Approximate values: calculated results with some random noise added.

Estimated association energy ((H_i–H_i)²⁺ formed from H_i⁺ + H_i⁺, energy cost of separating the pair) for interstitial H next to interstitial H in monoclinic HfO2 (P21/c) (approximate r²SCAN): about -0.11 eV.
The short answer is that the approximate HSE association energy (neutral defects, energy cost of separating the pair) for Si on N's site next to interstitial H in beta-Si3N4 (P63/m) is 3.8 eV.
The entry for the P_S–Cl_S complex in molybdenite (molybdenum disulfide) (P6_3/mmc, #194) records the approximate HSE association energy ((Cl_S–P_S)⁻ formed from Cl_S⁰ + P_S⁻, energy cost of separating the pair) as -0.01 eV.
For Ag diffusing interstitially in diamond-cubic germanium (Fd-3m, #227, q=+1), the energy barrier for three-dimensional migration expected from approximate r²SCAN is 0.19 eV.
The short answer is that the approximate r²SCAN (VASP, relaxed) n-SBH change for the P-for-Si substitution in layer 2 of a-Ti0.50Si0.50/Si interface sample 7 (site 2, NN: 1 Ti + 4 Si) is -0.3 eV.
This section concerns the Vac_Zr–Si_Hf complex in HZO (HfZrO4) (Pc, #7, ordered alloy phase) (remark: the host may rearrange around Si_Hf–v_Zr(-1); Si_Hf–v_Zr can rearrange into a lower defect; the host may rearrange around v_Zr(-1); v_Zr can rearrange into a lower defect), whose association energy ((Si_Hf–Vac_Zr)⁻ formed from Si_Hf⁰ + Vac_Zr⁻, energy cost of separating the pair) in approximate HSE is about 0.7 eV.
Approximate r²SCAN | vacancy-assisted diffusion of substitutional Cu on Pt sites in fcc platinum (Fm-3m, #225) | E_bind of the vacancy-impurity complex (attractive if > 0) | -0.03 eV
